Machine-learning estimates, not calculations

{"formula": "RhSi(100) [P2₁3]/Ta(100) [Im3̄m]", "xc": "estimated r2SCAN+rVV10", "ideal work of separation [J/m2]": 4.4}